A (0 1 0) slab of C14H13IN2O5 (space group Cc) was studied in ML-r²SCAN, where its VBM depth below vacuum equals 5.55 eV. A (0 1 0) slab of Zr2CuGa3 (space group Cm) was studied in an ML model of the study of adsorption in HSE06+D4 (starting from r2SCAN's structures), where its adsorption energy E_ads of OH calculated using HSE06 with the D4 dispersion correction equals -1.87 eV. a film of ScTa3 on a-HfO2 was studied in ML-r²SCAN (remark: a learned potential made the glass; this method failed a lab check), where its EWF equals 3.47 eV. The Si_Sb defect in Mg2SbN3 (space group Cmc21) was studied in ML-HSE06 (remark: further charges may be stable), where its (1-/0) CTL above the VBM equals 1.01 eV. The dilute limit of W doping in Sn (tin) (space group Fd-3m) was studied in ML-r²SCAN, where its heat of solution with respect to the pure elemental solute equals 3.76 eV. LiInTe2 (lithium indium telluride) (space group Pna21) was studied in ML-r²SCAN, where its static ε_r equals 8.9. Within ML-r2SCAN+U, YNi2O4 (space group P2/c) (remark: without LO-TO splitting) is found to have a maximum zone-center phonon frequency (no LO-TO splitting) of 645 cm^-1. Within ML-HSE06, Mn4V2O7(OH)2·H2O (space group Imm2) is found to have an optical permittivity ε_opt of 4.07.